Predictions of a model fitted to DFT for possibly hypothetical materials (not first-principles results).

Compound & Method & Remark & Electron barrier height [eV] \\
\hline
film of hexagonal Yb$_{3}$Si$_{5}$(10$\bar{1}$0) on cubic KHgF$_{3}$(100) & ML-r2SCAN+rVV10 with HSE06 band edges & this method failed a lab check & -0.08 \\
film of cubic FeRh(111) on trigonal BaMg$_{2}$As$_{2}$(0001) & ML-r2SCAN+rVV10 with HSE06 band edges & this method failed a lab check & 0.44 \\
film of tetragonal Pt$_{2}$Si(101) on tetragonal BAsO$_{4}$(100) & ML-r2SCAN+rVV10 with HSE06 band edges & this method failed a lab check & 0.83 \\
film of cubic HfB$_{12}$(100) on trigonal CaMg$_{2}$As$_{2}$(0001) & ML-r2SCAN+rVV10 with HSE06 band edges & this method failed a lab check & 0.78 \\